compound  symmetry  system  theory  remark  result
BaB2Si3O10  #11  -  ML-r2SCAN  without LO-TO splitting  highest phonon wavenumber at q = 0 (without LO–TO splitting) 1273 cm^-1
NbB/InP(110) Schottky junction  -  -  ML-r2SCAN  -  energy per unit interface area 1.3 J m-2
ZnLu2O4  Fd-3m  Cl on O's site  ML-HSE06  further charges may be stable  charge-state transition level (+1/0) referenced to the VBM 4.3 eV
Ba2MgCu2  R-3m  -  ML-r2SCAN  -  average linear thermal expansion coefficient at 300 K 19 ppm/K